However they are worded, all statements below give machine-learned estimates of the named method's results, not calculations or measurements. Some random noise has been added.

Next is an overlayer of Li(110) on B-terminated aluminium diboride-type TiB₂(0001) with an amount of B equivalent to 0.89 ML at the buried interface (remark: this method has passed no lab check, and failed one on pairs that react), where surrogate r2SCAN+rVV10 puts the relaxed film-substrate work of separation at 3.52 J m⁻².
Turning to K-terminated cubic perovskite-type KMgF₃(001) covered first with a sheet density of 2.1e14 N atoms per cm² and then with V(110) (remark: this method failed a lab check: a work of adhesion's change between two substrates), the surrogate r2SCAN+rVV10 interfacial work of separation amounts to 0.4 J m⁻².
Surrogate r2SCAN+rVV10 | the interface between Al(111) and B-terminated aluminium diboride-type TaB₂(0001) containing B impurities at 1.0e15 cm⁻² (remark: this method has passed no lab check, and failed one on pairs that react) | relaxed separation work (lower of the values for leaving the impurity on the film or on the substrate) | 2.4 J m⁻²
This section concerns Nb(110) on HfO₂(-111) (baddeleyite type) with a sheet density of 3.4e14 O atoms per cm² where the two meet (remark: this method failed a lab check: a work of adhesion's change between two substrates), whose interfacial work of separation in surrogate r2SCAN+rVV10 is 1.82 J m⁻².
This section concerns the In(101)/TaN(110) (rock salt type) junction incorporating 13.8 C atoms per square nanometre (remark: this method has passed no lab check, and failed one on pairs that react), whose separation energy per unit area (after relaxation, impurity kept on the side that minimizes the energy) in surrogate r2SCAN+rVV10 is 1.2 J m⁻².
If you need the work of separation after relaxation for TiN(001) in contact with C40-type TaSi₂(10-11) across an interface containing Cl at a dose of 1.2e15 cm^-2 (remark: this method has passed no lab check, and failed one on pairs that react), surrogate r2SCAN+rVV10 gives 1.27 J m⁻².
Result for Ir(001) bonded to rock salt-type TiN(001) with Ti impurities at 5.0e14 cm⁻² in between (remark: this method has passed no lab check, and failed one on pairs that react), surrogate r2SCAN+rVV10 level, relaxed work of separation (impurity left on the energetically preferred surface): about 3.1 J m⁻².
For the W(110)-on-Si-terminated FeSi-type CoSi(111) interface carrying 13.1 atoms/nm² of C (remark: not checked against measurements), surrogate r2SCAN meta-GGA gives the relaxed work of separation (cost per unit area of detaching the film, with the impurity on the more favourable face) as 2.0 J m⁻².
